Compound  Functional  Remark  ε(0)
amorphous Y82Ti13Ta5 oxide  ML-r²SCAN  a learned potential made the glass  19.9
amorphous bismuth indium zinc oxide (Bi0.38In0.38Zn0.24O1.38)  ML-r²SCAN  a learned potential made the glass  19.8
amorphous silicon aluminum phosphorus oxide (Si0.7Al0.23P0.07O1.92)  ML-r²SCAN  a learned potential made the glass  4.31
amorphous Si83Ca8B5Zr4 oxynitride with 84% N  ML-r²SCAN  a learned potential made the glass  9.2